Estimated by a model fitted to DFT

Compound & Symmetry & Case & Theory & Remark & Result \\
\hline
wurtzite BeO & P6$_{3}$mc, No. 186 & As-Cd pair (As$_\text{O}$–Cd$_\text{Be}$) & ML-predicted HSE06 & shallow levels aren't counted & (0/1-) thermodynamic transition level below the conduction band edge 5.71 eV \\
monoclinic HfO$_{2}$ & P2$_{1}$/c, No. 14 & Lu-Ni pair (Lu$_\text{Hf}$–Ni$_\text{i}$) & ML-predicted HSE06 & shallow levels aren't counted & (1-/2-) thermodynamic transition level below the conduction band edge 0.18 eV \\
zinc-blende ZnS & F-43m & C on Zn's site next to a vacancy of S & surrogate HSE06 & shallow levels aren't counted & (0/1-) thermodynamic transition level below the conduction band edge 0.56 eV \\
α-Al$_{2}$O$_{3}$ & R$\bar{3}$c, No. 167 & defect pair of a Se substitutional on O and vanadium in an interstitial position & ML-HSE06 & shallow levels aren't counted & (0/1-) thermodynamic transition level below the conduction band edge 0.9 eV \\
rutile SnO2 & P42/mnm & Na on Sn's site next to interstitial Sn & ML-estimated HSE06 & shallow levels aren't counted & (2+/1+) thermodynamic transition level below the conduction band edge 1.49 eV \\
ordered Hf$_{0.5}$Zr$_{0.5}$O$_{2}$ & Pc, No. 7 & W-vacancy pair (W$_\text{Zr}$–V$_\text{Zr}$), ordered alloy phase & estimated HSE06 & shallow levels aren't counted & (1+/2-) thermodynamic transition level below the conduction band edge 4.05 eV \\
InP & - & Ga-Ta pair (Ga$_\text{P}$–Ta$_\text{In}$) & surrogate HSE06 & shallow levels aren't counted & (1+/0) thermodynamic transition level below the conduction band edge 0.84 eV \\
zinc-blende Si$_{0.5}$Ge$_{0.5}$ & - & As-F pair (As$_\text{Si}$–F$_\text{Si}$), ordered alloy phase & ML-predicted HSE06 & shallow levels aren't counted & (2+/1+) thermodynamic transition level below the conduction band edge 0.67 eV \\
CaF2 & Fm-3m & interstitial Be next to interstitial vanadium (V, which isn't a vacancy) & estimated HSE06 & shallow levels aren't counted & (0/1-) thermodynamic transition level below the conduction band edge 0.72 eV \\
4H-SiC & - & Al-Se pair (Al$_\text{Si}$–Se$_\text{C}$) & estimated HSE06 & shallow levels aren't counted & (1+/0) thermodynamic transition level below the conduction band edge 0.2 eV \\
molybdenite (MoS$_{2}$) & P6$_{3}$/mmc, No. 194 & Si-vacancy pair (Si$_\text{Mo}$–V$_\text{Mo}$) & ML-estimated HSE06 & shallow levels aren't counted & (2-/3-) thermodynamic transition level below the conduction band edge 0.19 eV \\
AlN & - & Si-O pair (Si$_\text{N}$–O$_\text{i}$) & estimated HSE06 & shallow levels aren't counted & (1-/3-) thermodynamic transition level below the conduction band edge 1.38 eV \\
wurtzite ZnO & P63mc & Al on Zn's site next to C on O's site & estimated HSE06 & shallow levels aren't counted & (3+/1+) thermodynamic transition level below the conduction band edge 2.28 eV \\
ZrSiO$_{4}$ & I4$_{1}$/amd, No. 141 & Mg-P pair (Mg$_\text{Si}$–P$_\text{Si}$) & estimated HSE06 & shallow levels aren't counted & (0/1-) thermodynamic transition level below the conduction band edge 5.2 eV \\
low quartz (SiO$_{2}$) & - & Cu-H pair (Cu$_\text{i}$–H$_\text{i}$) & ML-predicted HSE06 & shallow levels aren't counted & (0/2-) thermodynamic transition level below the conduction band edge 0.59 eV \\
tetragonal TiSrO$_{3}$ & I4/mcm, No. 140 & F-S pair (F$_\text{O}$–S$_\text{O}$) & ML-estimated HSE06 & shallow levels aren't counted & (3+/1+) thermodynamic transition level below the conduction band edge 1.89 eV \\
GaAs & - & Ag-Ca pair (Ag$_\text{Ga}$–Ca$_\text{Ga}$) & ML-estimated HSE06 & shallow levels aren't counted & (2-/3-) thermodynamic transition level below the conduction band edge 0.4 eV \\
rutile TiO$_{2}$ & P4$_{2}$/mnm, No. 136 & O-Ta pair (O$_\text{Ti}$–Ta$_\text{Ti}$) & surrogate HSE06 & shallow levels aren't counted & (2-/3-) thermodynamic transition level below the conduction band edge 0.25 eV \\
cubic In$_{2}$O$_{3}$ & - & Ca-K pair (Ca$_\text{In}$–K$_\text{In}$) & ML-predicted HSE06 & shallow levels aren't counted & (1+/0) thermodynamic transition level below the conduction band edge 2.03 eV \\
zinc-blende BN & - & Fe-Na pair (Fe$_\text{B}$–Na$_\text{B}$) & surrogate HSE06 & shallow levels aren't counted & (1-/2-) thermodynamic transition level below the conduction band edge 3.07 eV \\